At the ML-DD-r²SCANH with spin-orbit coupling level, TaNa<sub>3</sub>O<sub>4</sub> (space group C2/c) shows a bandgap difference (lowest direct − fundamental, DD-r2SCANH) of 0.03 eV.